These calculated values have been blurred a little, so none is exact

approximate HSE06 predicts that a fluorine–vacancy defect pair (F_O–V_O) in α-quartz SiO2 (space group P3_221) (remark: F_O–v_O(+3) may not be converged) has a charge-state transition level (3+/1+) referenced to the VBM of 1.86 eV. approximate HSE06 predicts that Al on Si's site next to Au on Si's site in diamond cubic Si (space group Fd-3m) has a charge-state transition level (0/1-) referenced to the VBM of 0.25 eV. approximate HSE06 gives a silicon–fluorine defect pair (Si_C–F_i) in 4H-SiC a charge-state transition level (1+/1-) referenced to the VBM of 1.27 eV. approximate HSE06 gives an oxygen–titanium defect pair (O_N–Ti_Al) in wurtzite AlN (space group P6_3mc) a charge-state transition level (0/1-) referenced to the VBM of 5.24 eV. approximate HSE06 predicts that N on O's site next to Si on Sc's site in cubic Sc2O3 (space group Ia-3) has a charge-state transition level (2+/1+) referenced to the VBM of 1.92 eV. approximate HSE06 predicts that Hf on In's site next to a vacancy of Ga in InGaZnO4 (space group P2/m) (an ordered alloy) (remark: Hf_In–v_Ga(+2) can rearrange into a lower defect; the host may rearrange around Hf_In–v_Ga(+2); the host may rearrange around Hf_In–v_Ga(+1); Hf_In–v_Ga can rearrange into a lower defect) has a charge-state transition level (2+/1+) referenced to the VBM of 1.1 eV. approximate HSE06 predicts that an aluminum–germanium defect pair (Al_C–Ge_C) in cubic diamond (C) has a charge-state transition level (0/1-) referenced to the VBM of 2.71 eV. approximate HSE06 predicts that a hafnium–nitrogen defect pair (Hf_Al–N_O) in alpha-Al2O3 (space group R-3c) (remark: Hf_Al–N_O(+4) may not be converged) has a charge-state transition level (4+/2+) referenced to the VBM of 0.09 eV.